Machine-learning estimates, not calculations

At the surrogate HSE06 hybrid DFT level, the H(i)–H(i) pair in rutile germanium(IV) oxide shows a binding energy (H(i)^{+1} + H(i)^{+1} + 2 e⁻ ⇌ (H(i)–H(i))^{0}, isolated defects minus complex) of 0.23 eV. According to surrogate HSE06 hybrid DFT, the C(Hf)–In(Hf) pair in monoclinic hafnium(IV) oxide in P2_1/c has a binding energy (Fermi level at the host's own trapped hole's level, isolated defects minus complex) of 0.59 eV. At the ML-estimated HSE06 hybrid DFT level, substitutional indium neighboring vanadium at an interstitial site in elemental silicon shows a binding energy (neutral pair from neutral constituents, isolated defects minus complex) of 1.54 eV. At the surrogate HSE06 hybrid DFT level, Ag on Ge's site next to interstitial N in diamond-cubic Ge in Fd-3m shows a binding energy (neutral pair from neutral constituents, isolated defects minus complex) of 1.27 eV. At the ML-estimated HSE06 hybrid DFT level, the Ga(C)–Ti(C) pair in 4H-carborundum shows a binding energy (Ga(C)^{0} + Ti(C)^{+1} ⇌ (Ga(C)–Ti(C))^{+1}, isolated defects minus complex) of 0.98 eV. According to ML-predicted HSE06 hybrid DFT, the Ag(Ga)–Zn(Ga) pair in β-gallium sesquioxide has a binding energy (Fermi level at the host's own trapped hole's level, isolated defects minus complex) of 0.19 eV. According to ML-HSE06 hybrid DFT, the C(Al)–Cr(i) pair in aluminium nitride has a binding energy (C(Al)^{-2} + Cr(i)^{0} ⇌ (C(Al)–Cr(i))^{-2}, isolated defects minus complex) of 3.83 eV. According to ML-estimated HSE06 hybrid DFT, N on O's site next to interstitial Fe in alpha-quartz SiO2 in P3221 has a binding energy (N(O)^{0} + Fe(i)^{+1} ⇌ (N(O)–Fe(i))^{+1}, isolated defects minus complex) of 2.01 eV. At the ML-HSE06 hybrid DFT level, the Be(Zr)–S(O) pair in monoclinic zirconium(IV) oxide in P2_1/c shows a binding energy (Be(Zr)^{0} + S(O)^{+6} ⇌ (Be(Zr)–S(O))^{+6}, isolated defects minus complex) of 4.61 eV. At the ML-estimated HSE06 hybrid DFT level, B on C's site next to interstitial Mn in C in Fd-3m shows a binding energy (neutral pair from neutral constituents, isolated defects minus complex) of 5.64 eV. According to surrogate HSE06 hybrid DFT, the Ba(Zn)–Cu(Zn) pair in zinc monoxide has a binding energy (neutral pair from neutral constituents, isolated defects minus complex) of 0.16 eV. At the ML-HSE06 hybrid DFT level, the Mg(Ga)–V(Ga) pair in gallium(III) antimonide shows a binding energy (Mg(Ga)^{-1} + V(Ga)^{-1} + 2 h⁺ ⇌ (Mg(Ga)–V(Ga))^{0}, isolated defects minus complex) of 0.37 eV. According to ML-predicted HSE06 hybrid DFT, the Cd(In)–Y(In) pair in c-diindium trioxide has a binding energy (EF at the CBM, isolated defects minus complex) of 0.05 eV. According to ML-HSE06 hybrid DFT, a gallium vacancy neighboring vanadium at an interstitial site in gallium mononitride has a binding energy (V(Ga)^{-2} + vanadium(i)^{+2} ⇌ (V(Ga)–vanadium(i))^{0}, isolated defects minus complex) of 5.47 eV. According to ML-predicted HSE06 hybrid DFT, the H(i)–Na(i) pair in gallium monoarsenide has a binding energy (H(i)^{+1} + Na(i)^{+1} ⇌ (H(i)–Na(i))^{+2}, isolated defects minus complex) of -0.22 eV. According to estimated HSE06 hybrid DFT, the Ga(Ca)–Ge(Ca) pair in cubic calcium difluoride has a binding energy (Ga(Ca)^{+1} + Ge(Ca)^{0} ⇌ (Ga(Ca)–Ge(Ca))^{+1}, isolated defects minus complex) of 0.47 eV. At the ML-HSE06 hybrid DFT level, the Zn(Y)–Ni(i) pair in cubic yttrium sesquioxide shows a binding energy (Zn(Y)^{+1} + Ni(i)^{+2} ⇌ (Zn(Y)–Ni(i))^{+3}, isolated defects minus complex) of 0.98 eV. At the surrogate HSE06 hybrid DFT level, Cd on Al's site next to interstitial Li in alpha-Al2O3 in R-3c shows a binding energy (Cd(Al)^{0} + Li(i)^{+1} ⇌ (Cd(Al)–Li(i))^{+1}, isolated defects minus complex) of 0.26 eV. At the ML-estimated HSE06 hybrid DFT level, the In(Al)–Mn(i) pair in aluminium arsenide shows a binding energy (EF at the CBM, isolated defects minus complex) of 0.1 eV. At the ML-predicted HSE06 hybrid DFT level, the Sn(Ga)–V(Ga) pair in CuAu-I ordered As2GaIn in P-4m2 (long-range-ordered alloy) shows a binding energy (Sn(Ga)^{+1} + V(Ga)^{-3} ⇌ (Sn(Ga)–V(Ga))^{-2}, isolated defects minus complex) of 0.86 eV. According to ML-HSE06 hybrid DFT, the Be(In)–K(In) pair in indium monophosphide has a binding energy (Be(In)^{-1} + K(In)^{0} ⇌ (Be(In)–K(In))^{-1}, isolated defects minus complex) of 0.66 eV. At the estimated HSE06 hybrid DFT level, the Li(Sn)–K(i) pair in α-tin(II) oxide shows a binding energy (Li(Sn)^{-1} + K(i)^{+1} ⇌ (Li(Sn)–K(i))^{0}, isolated defects minus complex) of 0.52 eV. At the estimated HSE06 hybrid DFT level, the Li(i)–N(i) pair in rutile tin(IV) oxide shows a binding energy (Li(i)^{+1} + N(i)^{+3} ⇌ (Li(i)–N(i))^{+4}, isolated defects minus complex) of -0.72 eV. At the ML-predicted HSE06 hybrid DFT level, the Ti(Si)–Zr(Si) pair in beta-trisilicon tetranitride shows a binding energy (Ti(Si)^{-1} + Zr(Si)^{-1} ⇌ (Ti(Si)–Zr(Si))^{-2}, isolated defects minus complex) of -0.01 eV.